Approximate values: calculated results with some random noise added.

With exchange and correlation described by approximate HSE06, the complex binding energy (neutral pair from neutral constituents, positive = bound) for C_{N}–Ge_{Al} in aluminum nitride is about 4.95 eV.
Evaluating the complex binding energy (neutral pair from neutral constituents, positive = bound) for Hf on Al's site next to N on O's site in α-Al2O3 (R-3c) with approximate HSE06 gives 4.66 eV.
The complex binding energy (neutral pair from neutral constituents, positive = bound) that approximate HSE06 assigns to C on Si's site next to interstitial Cu in alpha-quartz SiO2 (P3221) (remark: C_Si–Cu_i can rearrange into a lower defect) is 1.59 eV.
At the approximate HSE06 level, the complex binding energy (neutral pair from neutral constituents, positive = bound) for B_{Si}–Ti_{Si} in β-silicon nitride is about 0.1 eV.
Approximate HSE06 | Cd_{Ga}–F_{N} in gallium nitride | complex binding energy (neutral pair from neutral constituents, positive = bound) | 2.8 eV
If you need the complex binding energy (neutral pair from neutral constituents, positive = bound) for C on O's site next to W on Hf's site in monoclinic HfO2 (P21/c) (remark: C_O–W_Hf can rearrange into a lower defect), approximate HSE06 gives about 4.02 eV.
For a system consisting of Be_{In}–V_{In} in indium phosphide (remark: Be_In–v_In(0) can rearrange into a lower defect; the host may rearrange around Be_In–v_In(0); Be_In–v_In can rearrange into a lower defect; v_In(0) can rearrange into a lower defect; the host may rearrange around v_In(0); v_In can rearrange into a lower defect), the approximate HSE06 complex binding energy (neutral pair from neutral constituents, positive = bound) is 2.3 eV.
The approximate HSE06 value of the complex binding energy (neutral pair from neutral constituents, positive = bound) for V_{Si}–Li_{i} in alpha-quartz silica (No. 154) (remark: the host may rearrange around v_Si–Li_i(0)) is 5.60 eV.
For the complex binding energy (neutral pair from neutral constituents, positive = bound) for H_{i}–H_{i} in 3C-silicon carbide (No. 216), the approximate HSE06 value is about 2.28 eV.
Evaluating the complex binding energy (neutral pair from neutral constituents, positive = bound) for O on N's site next to interstitial H in Si2N2O (Cmc21) with approximate HSE06 gives 4.3 eV.
For F_{N}–F_{i} in gallium nitride (remark: F_i can rearrange into a lower defect), we find the approximate HSE06 complex binding energy (neutral pair from neutral constituents, positive = bound) to be about 4.57 eV.
Density functional theory with approximate HSE06 puts the complex binding energy (neutral pair from neutral constituents, positive = bound) for P_{Ge}–P_{Si} in zinc-blende Si0.5Ge0.5 (ordered alloy phase) (remark: P_Ge–P_Si can rearrange into a lower defect; P_Si(+1) can rearrange into a lower defect) at about 0.85 eV.
The approximate HSE06 functional places the complex binding energy (neutral pair from neutral constituents, positive = bound) for Al on Si's site next to Ge on Si's site in α-quartz SiO2 (P3221) at -0.2 eV.
Here the complex binding energy (neutral pair from neutral constituents, positive = bound) for Mg on Al's site next to Si on Al's site in theta-Al2O3 (C2/m) is given by approximate HSE06 as about 6.1 eV.
Method: approximate HSE06; property: complex binding energy (neutral pair from neutral constituents, positive = bound); structure: O_{C}–O_{C} in 4H-silicon carbide (No. 186); value: about 1.74 eV.
Within the approximate HSE06 approximation, the complex binding energy (neutral pair from neutral constituents, positive = bound) for N_{O}–N_{O} in zircon (ZrSiO4) takes the value 1.6 eV.
